Estimates for ideal, clean interfaces

{"compound": "cubic Co (110)/cubic Ag (100) junction", "method": "estimated r2SCAN+rVV10", "interface separation energy [J/m^2]": 2.6}
{"compound": "Pnma PdGe(111) on P63/mmc PtSb(10-10)", "method": "estimated r2SCAN+rVV10", "interface separation energy [J/m^2]": 1.6}
{"compound": "cubic CoGa (110)/rhombohedral GaGeTe (0001) junction", "method": "estimated r2SCAN+rVV10", "remark": "this method failed a lab check: work of separation", "interface separation energy [J/m^2]": 0.47}
{"compound": "tetragonal HgCdTe2 (100) [zincblende (110)]/tetragonal Ca4P2O (001) junction", "method": "estimated r2SCAN+rVV10", "interface separation energy [J/m^2]": 0.71}
{"compound": "cubic RuSi (100)/monoclinic YTaO4 (001) junction", "method": "estimated r2SCAN+rVV10", "interface separation energy [J/m^2]": 1.14}
{"compound": "Fm-3m MgSe(100) on I41/amd NbBO4(110)", "method": "estimated r2SCAN+rVV10", "interface separation energy [J/m^2]": 0.45}
{"compound": "cubic Ir (111)/cubic Na2Se (111) junction", "method": "estimated r2SCAN+rVV10", "remark": "this method failed a lab check: work of separation", "interface separation energy [J/m^2]": 0.83}
{"compound": "cubic YPd3 (111)/hexagonal BaAg5 (0001) junction", "method": "estimated r2SCAN+rVV10", "interface separation energy [J/m^2]": 2.5}
{"compound": "orthorhombic BiInO3 (100)/cubic CoAl2O4 (110) junction", "method": "estimated r2SCAN+rVV10", "interface separation energy [J/m^2]": 2.67}
{"compound": "Fe (110)–CaMoO4 (112) interface", "method": "estimated r2SCAN+rVV10", "remark": "this method failed a lab check: a work of adhesion's change between two substrates", "work of interfacial separation per unit area [J/m^2]": 1.06}
{"compound": "SiO2 (110) [I-42d]/orthorhombic Sr3GeO (010) junction", "method": "estimated r2SCAN+rVV10", "interface separation energy [J/m^2]": 2.84}
{"compound": "Ag (001)–Re-ended ReB2 (0001) interface", "method": "estimated r2SCAN+rVV10", "remark": "this method has passed no lab check, and failed one on pairs that react", "work of interfacial separation per unit area [J/m^2]": 3.03}
{"compound": "rhombohedral NiS (02-21)/tetragonal Ti2N (111) junction", "method": "estimated r2SCAN+rVV10", "interface separation energy [J/m^2]": 4}
{"compound": "cubic TiTc (111)/orthorhombic GeS (100) junction", "method": "estimated r2SCAN+rVV10", "remark": "this method failed a lab check: work of separation", "interface separation energy [J/m^2]": 3.56}
{"compound": "orthorhombic TaNi3 (001)/hexagonal WSe2 (0001) junction", "method": "estimated r2SCAN+rVV10", "remark": "this method failed a lab check: work of separation", "interface separation energy [J/m^2]": 1.16}
{"compound": "tetragonal Ba2TiSi2O8 (100)/rhombohedral ZnTiO3 (0001) junction", "method": "estimated r2SCAN+rVV10", "interface separation energy [J/m^2]": 1.01}